# Predictions of a model fitted to DFT (not calculations)

With ML-DFT (r2SCAN), we obtain for Hf5Si3Ni5As2Rh8 (#139) a solar absorptivity of the opaque material of 45 %.

With ML-DFT (r2SCAN), we obtain for ordered HfGe0.75Si0.25 (#6) a solar absorptivity of the opaque material of 45 %.